Estimates, from a fitted model

# ML-estimated band gap [eV]; ML-estimated incompressibility [GPa]; ML-estimated highest phonon frequency [cm⁻¹]
HTlO (C2/m): 2.74, 16.4, 2169
K₅P₂₁S₂₃: 2.68, 14.3, 597
AgCuInGa₀.₉Cr₀.₁Se₄: 1.33, 54, 261
AgBi₀.₇Sc₀.₃BaSe₃: 1.11, 42.9, 215
K₀.₈Na₃.₂MgGe₂S₆: 3.12, 31.6, 431
Lu₀.₉₉Sc₀.₀₁AlO₃: 7.86, 220, 744
K₂OsBr₅.₉₇Cl₀.₀₃: 1.80, 15.2, 244
Pb₀.₈₂Sr₀.₁₈S: 1.18, 51, 204
SrKBr3O9: 5.10, 26.5, 817
Ba₀.₈₃Sr₀.₁₇TiO₃: 3.34, 126, 638
CeCuO₃: 1.84, 135, 619
NaTl₂BiI₆: 1.75, 15.2, 152
CsGd₀.₉₈Ce₀.₀₂ZnS₃: 3.66, 32.1, 346
Sr₇Fe₆Cu₃S₉O₁₀: 1.15, 79, 609
SSiPbO₆: 5.08, 74, 1240
Ge₁₈H₄₂Sb₀.₀₄Bi₁.₉₆I₉N₃: 2.16, 11.4, 2320